Rough figures, taken from calculations and perturbed at random

The Si_Hf-Sr_Hf complex in monoclinic HfO2 was studied in approximate HSE06 (remark: some electrons of Si_Hf–Sr_Hf(-4) may be the host's own; some electrons of Si_Hf(-2) may be the host's own), where its binding energy when E_F lies at the conduction band's bottom equals 0.08 eV. Within approximate HSE06, the nearest-neighbour configuration of B on the Si sublattice and the N_Si substitutional defect in diamond cubic Si (Fd-3m) is found to have a pair binding energy for a Fermi level at mid-gap of 0.21 eV. Within approximate HSE06, substitutional Mn on the Ga site paired with H at an interstitial site at nearest-neighbour distance in wurtzite GaN is found to have a binding energy of the complex formed via Mn_Ga(+1) + H_i(+1) → Mn_Ga–H_i(+2) of -0.08 eV. Within approximate HSE06, a vacant B site beside a N atom occupying a B site in bulk hexagonal BN (remark: v_B can rearrange into a lower defect) is found to have a charge-neutral pair binding energy of 3.18 eV. Within approximate HSE06, a complex of sulfur replacing a germanium atom and sulfur replacing a germanium atom in diamond-cubic Ge (Fd-3m) is found to have a complex binding energy, S_Ge(+1) + S_Ge(+1) → S_Ge–S_Ge(+2) of 2.36 eV. Within approximate HSE06, a complex of gallium at an aluminum site and a vacancy on the aluminum site in theta-Al2O3 (remark: Ga_Al–v_Al(-3) may not be converged; v_Al(-3) may not be converged) is found to have a reaction energy gain for Ga_Al(0) + v_Al(-3) → Ga_Al–v_Al(-3) of 0.35 eV. The 1NN complex of a single Cl atom replacing Te with an empty Zn lattice site in zinc-blende ZnTe was studied in approximate HSE06, where its equilibrium binding energy at the valence band's top equals 1.04 eV. A vacancy on the Ge sublattice in the first coordination shell of substitutional F on the O site in rutile GeO2 was studied in approximate HSE06 (remark: the host may rearrange around F_O–v_Ge(0); F_O–v_Ge can rearrange into a lower defect; the host may rearrange around v_Ge(-1); v_Ge can rearrange into a lower defect), where its energy lowering upon pairing, F_O(+1) + v_Ge(-1) → F_O–v_Ge(0) equals 1.54 eV.